ML-r2SCAN gives BaAg6Se4 [I4/mmm] a real part ε_1 of the complex permittivity for 633 nm light of 10.1.
ML-r2SCAN predicts that MgNb2MoB4 [P3m1] has a real part ε_1 of the complex permittivity for 633 nm light of 6.1.
ML-r2SCAN gives RhZn3Pt4 [I4/mmm] a real part ε_1 of the complex permittivity for 633 nm light of -8.9.
ML-r2SCAN gives YPd4Ga8 [I4/mmm] a real part ε_1 of the complex permittivity for 633 nm light of -3.5.
ML-r2SCAN gives Zr2NbCS2 [Pnna] a real part ε_1 of the complex permittivity for 633 nm light of 0.5.
ML-r2SCAN gives ScOsGe [P-62m] a real part ε_1 of the complex permittivity for 633 nm light of 14.3.
ML-r2SCAN predicts that Zr3GaCu6Pt2 [Immm] has a real part ε_1 of the complex permittivity for 633 nm light of 2.5.
ML-r2SCAN gives Ga5Co2CuP2Ir8 [P31m] a real part ε_1 of the complex permittivity for 633 nm light of 4.0.
ML-r2SCAN gives GePt7Ga2P2 [I4/mmm] a real part ε_1 of the complex permittivity for 633 nm light of -0.2.
ML-r2SCAN gives Hf3Cu2In9 [P-4m2] a real part ε_1 of the complex permittivity for 633 nm light of 3.1.
ML-r2SCAN gives Pd2YIr9 [I41/a] a real part ε_1 of the complex permittivity for 633 nm light of -19.4.
ML-r2SCAN predicts that Ni2RhPdSn2 [P4mm] has a real part ε_1 of the complex permittivity for 633 nm light of -1.5.